The material of interest, the dysprosium titanium molybdenum sulfide Dy2Ti2Mo7S28, has an ML-estimated volume per atom of 25 Å³.
The ML-estimated volume per atom exhibited by YAu3 is 19.82 Å³.